Recall that the ML-estimated band gap energy of Li4Hg(SiSe3)2 [C2] is 2.19 electron volts.